These calculated values have been blurred a little, so none is exact

approximate hybrid DFT (HSE06) predicts that a defect pair of a substitutional boron impurity at the silicon site and a substitutional zirconium impurity at the silicon site in alpha-quartz silica (remark: the host may rearrange around B_Si–Zr_Si(+1)) has a binding energy for p-type limit, E_F = E_v (positive means attraction) of 0.38 eV. approximate hybrid DFT (HSE06) gives a defect pair of a substitutional iron impurity at the gallium site and a substitutional hafnium impurity at the gallium site in beta-gallium oxide a binding energy for Fe_{Ga}^× + Hf_{Ga}^• ⇌ (Fe_{Ga}-Hf_{Ga})^• (positive means attraction) of 0.02 eV. approximate hybrid DFT (HSE06) predicts that a defect pair of a substitutional hafnium impurity at the indium site and a substitutional tungsten impurity at the indium site in monoclinic IGZO (InGaZnO4) (P2/m) (ordered mixed crystal) (remark: Hf_In–W_In(+4) may not be converged; W_In(+3) may not be converged) has a binding energy for E_F = E_v + E_g/2 (positive means attraction) of -0.66 eV. approximate hybrid DFT (HSE06) predicts that a defect pair of a substitutional fluorine impurity at the oxygen site and a substitutional indium impurity at the zinc site in wurtzite zinc oxide (P63mc) has a binding energy for neutral pair from neutral constituents (positive means attraction) of -0.99 eV. approximate hybrid DFT (HSE06) gives a defect pair of a substitutional lanthanum impurity at the zirconium site and a substitutional titanium impurity at the hafnium site in monoclinic HZO (HfZrO4) (Pc) (ordered mixed crystal) a binding energy for neutral pair from neutral constituents (positive means attraction) of 0.71 eV. approximate hybrid DFT (HSE06) predicts that a vacancy of C next to a vacancy of C in C (Fd-3m) has a binding energy for V_{C}′ + V_{C}′ ⇌ (V_{C}-V_{C})′′ (positive means attraction) of 2.96 eV. approximate hybrid DFT (HSE06) predicts that a defect pair of phosphorus on a lattice site and zinc on a lattice site in diamond cubic silicon has a binding energy for P_{Si}^• + Zn_{Si}′ ⇌ (P_{Si}-Zn_{Si})^× (positive means attraction) of 0.98 eV. approximate hybrid DFT (HSE06) gives a defect pair of a substitutional lanthanum impurity at the zirconium site and a substitutional niobium impurity at the zirconium site in monoclinic zirconia a binding energy for La_{Zr}′ + Nb_{Zr}′ ⇌ (La_{Zr}-Nb_{Zr})′′ (positive means attraction) of 0.09 eV. approximate hybrid DFT (HSE06) gives a defect pair of a substitutional germanium impurity at the silicon site and a silicon-on-carbon antisite in 4H-silicon carbide (remark: Ge_Si–Si_C(0) can rearrange into a lower defect) a binding energy for neutral pair from neutral constituents (positive means attraction) of -0.43 eV. approximate hybrid DFT (HSE06) gives a defect pair of a substitutional lanthanum impurity at the aluminum site and a substitutional silicon impurity at the aluminum site in α-alumina (R-3c) a binding energy for La_{Al}^× + Si_{Al}^• ⇌ (La_{Al}-Si_{Al})^• (positive means attraction) of -0.19 eV. approximate hybrid DFT (HSE06) gives a defect pair of a substitutional lanthanum impurity at the hafnium site and copper in an interstitial position in baddeleyite-type hafnium oxide a binding energy for La_{Hf}′ + Cu_{i}^•• ⇌ (La_{Hf}-Cu_{i})^• (positive means attraction) of 0.56 eV. approximate hybrid DFT (HSE06) predicts that a defect pair of a substitutional bromine impurity at the tellurium site and a cadmium vacancy in zinc blende cadmium telluride (F-43m) has a binding energy for Br_{Te}^• + V_{Cd}^× ⇌ (Br_{Te}-V_{Cd})^• (positive means attraction) of 0.81 eV. approximate hybrid DFT (HSE06) gives a defect pair of a substitutional oxygen impurity at the fluorine site and hydrogen in an interstitial position in α-calcium fluoride a binding energy for O_{F}′ + H_{i}′ ⇌ (O_{F}-H_{i})′′ (positive means attraction) of -0.48 eV. approximate hybrid DFT (HSE06) predicts that Al on Si's site next to N on O's site in ZrSiO4 (I41/amd) (remark: Al_Si–N_O(+6) has rearranged away from the named sites; Al_Si–N_O(+6) may not be converged; N_O(+5) can rearrange into a lower defect; N_O(+5) may not be converged; the host may rearrange around N_O(+5)) has a binding energy for Al_{Si}^• + N_{O}^••••• ⇌ (Al_{Si}-N_{O})^•••••• (positive means attraction) of 5.54 eV. approximate hybrid DFT (HSE06) predicts that a molybdenum divacancy in 2H-molybdenum disulfide (P63/mmc) (remark: v_Mo–v_Mo can rearrange into a lower defect) has a binding energy for V_{Mo}′ + V_{Mo}′ ⇌ (V_{Mo}-V_{Mo})′′ (positive means attraction) of 2.27 eV. approximate hybrid DFT (HSE06) gives a defect pair of a substitutional tin impurity at the gallium site and fluorine in an interstitial position in wurtzite gallium nitride (remark: F_i can rearrange into a lower defect) a binding energy for Sn_{Ga}^• + F_{i}′ ⇌ (Sn_{Ga}-F_{i})^× (positive means attraction) of 0.94 eV. approximate hybrid DFT (HSE06) gives a defect pair of a substitutional chlorine impurity at the selenium site and hydrogen in an interstitial position in 2H-tungsten diselenide a binding energy for Cl_{Se}^× + H_{i}^× ⇌ (Cl_{Se}-H_{i})^× (positive means attraction) of 1.2 eV. approximate hybrid DFT (HSE06) predicts that a defect pair of a substitutional aluminum impurity at the tin site and a substitutional nitrogen impurity at the oxygen site in rutile tin dioxide (P42/mnm) has a binding energy for Al_{Sn}′ + N_{O}^× ⇌ (Al_{Sn}-N_{O})′ (positive means attraction) of 0.16 eV. approximate hybrid DFT (HSE06) predicts that a defect pair of a substitutional magnesium impurity at the boron site and a boron vacancy in c-boron nitride (remark: Mg_B–v_B can rearrange into a lower defect) has a binding energy for Mg_{B}′ + V_{B}^× ⇌ (Mg_{B}-V_{B})′ (positive means attraction) of -0.12 eV. approximate hybrid DFT (HSE06) predicts that S on N's site next to S on N's site in wurtzite AlN (P63mc) has a binding energy for neutral pair from neutral constituents (positive means attraction) of 0.53 eV. approximate hybrid DFT (HSE06) predicts that F on O's site next to In on Sn's site in α-SnO (P4/nmm) has a binding energy for F_{O}^• + In_{Sn}′ ⇌ (F_{O}-In_{Sn})^× (positive means attraction) of 0.4 eV. approximate hybrid DFT (HSE06) predicts that a defect pair of a substitutional boron impurity at the silicon site and a substitutional magnesium impurity at the silicon site in β-silicon nitride has a binding energy for B_{Si}′ + Mg_{Si}′′ ⇌ (B_{Si}-Mg_{Si})′′′ (positive means attraction) of -1.16 eV. approximate hybrid DFT (HSE06) gives Zr on Y's site next to a vacancy of Y in cubic Y2O3 (Ia-3) a binding energy for neutral pair from neutral constituents (positive means attraction) of 3.94 eV. approximate hybrid DFT (HSE06) predicts that a sulfur divacancy in zinc blende ZnS has a binding energy for V_{S}′ + V_{S}′ ⇌ (V_{S}-V_{S})′′ (positive means attraction) of 0.6 eV. approximate hybrid DFT (HSE06) gives a defect pair of a substitutional gallium impurity at the indium site and fluorine in an interstitial position in bixbyite indium oxide (Ia-3) (remark: Ga_In–F_i can rearrange into a lower defect; F_i can rearrange into a lower defect) a binding energy for neutral pair from neutral constituents (positive means attraction) of 0.4 eV.